A fitted model's guesses for materials that may not exist (not calculations).

zinc tetrafluoroborate (Zn(BF4)2) (#12) was studied in ML-r2SCAN+rVV10, where its modulus of elasticity in shear equals 12 GPa.

a CoRe gate on a-Al2O3, interfacial oxygen 4.5 nm⁻² was studied in ML-r²SCAN (remark: a learned potential made the glass), where its unrelaxed interfacial separation energy per unit area equals 1.9 J/m2.

The Bi_In + In_Bi antisite pair in Ba4BiInO8 (#65) (charge: 0) was studied in ML-r²SCAN, where its energy required to interchange two atoms on nearby lattice sites equals 0.5 eV.

Within ML-r²SCAN, the In_Ir + Ir_In antisite pair in Ir5InSc (#123) (charge: 0) is found to have an energy required to interchange two atoms on nearby lattice sites of 0.9 eV.

A neutral O vacancy defect in YTi3O6 (#148) (O-rich) was studied in ML-r²SCAN, where its formation enthalpy equals 6.3 eV.

Within ML-r2SCAN+rVV10, LiTlSe (#129) is found to have a CBM effective mass of 0.3 m_0.

Within ML-r²SCAN, Ru as a dilute alloying solute in aluminum (Al) (#194) is found to have a ΔH_sol (elemental solute reference) of -1.8 eV.

Ca4As2O(103) on top of Ge(100) was studied in ML-r2SCAN+rVV10 with HSE06 band edges, where its valence-band edge of Ca4As2O above that of Ge equals -0.8 eV.

an IrNi(101) slab (#62) was studied in ML-RPBE, where its OH adsorption energy using the revised PBE functional of Hammer, Hansen and Nørskov equals 0.0 eV.

Hf on O's site in In3ScO6 (R-3) was studied in ML-r2SCAN with HSE06 band edges (remark: further charges may be stable), where its (0/-1) level relative to the valence band maximum equals 3.6 eV.

Al as a dilute alloying solute in scandium (Sc) (#194) was studied in ML-r²SCAN, where its ΔH_sol (elemental solute reference) equals -1.0 eV.

Within ML-r2SCAN with HSE06 band edges, Ga incorporated on the O sublattice in double perovskite barium indium niobate (remark: further charges may be stable) is found to have a (0/-1) level relative to the valence band maximum of 3.3 eV.